Machine-learning estimates, not calculations

Compound	Theory	Remark	Result
cubic V3Sn (100) covered by hexagonal MnAs (10-10)	ML-estimated r²SCAN+rVV10	-	work of separation per unit area 2.77 J/m^2
P6422 TaSi2(10-10) on P-3m1 TiTe2(0001)	ML-estimated r²SCAN+rVV10	-	work of separation per unit area 1.31 J/m^2
Ga(010) on BN(110) (zinc blende structure)	ML-estimated r²SCAN+rVV10	this method failed its lab check	interface separation energy 0.76 J/m^2
antiperovskite Ti3AlC (100) covered by B27-TiB (101)	ML-estimated r²SCAN+rVV10	-	work of separation per unit area 4.39 J/m^2
orthorhombic Ti9Se2 (100) covered by hexagonal Pt2Si3 (0001)	ML-estimated r²SCAN+rVV10	-	work of separation per unit area 3.81 J/m^2
orthorhombic CsPbBr3 (010) covered by trigonal Ta2C (0001)	ML-estimated r²SCAN+rVV10	this method failed a lab check: work of separation	work of separation per unit area 1.59 J/m^2
cubic Cs2PtCl6 (110) covered by rhombohedral LiPb (11-20)	ML-estimated r²SCAN+rVV10	this method failed a lab check: work of separation	work of separation per unit area 0.59 J/m^2
AlB2-type YbSi2 (10-11) covered by cubic ScSb (100)	ML-estimated r²SCAN+rVV10	-	work of separation per unit area 1.06 J/m^2